A fitted model's guesses for real and hypothetical materials (not calculations)

With ML-DFT-r2SCAN, we obtain for La6IrP2 in P-62m an interband imaginary permittivity ε″ at 3 eV of 12.

Calculations on Zr3GeSb2Ir3 in Pnma with ML-DFT-r2SCAN yield a largest local spin moment inside an integration sphere of 0.2 Bohr magnetons.

Calculations on Cu6ZnCr in P-6m2 with ML-DFT-r2SCAN (remark: probably metallic, and in good metals electrons carry most of the heat) yield a minimum phonon thermal conductivity of 1.0 W/(m·K).

With ML-DFT-r2SCAN, we obtain for K3Zn4Sn4 in Immm a universal elastic anisotropy (AU) of 0.6.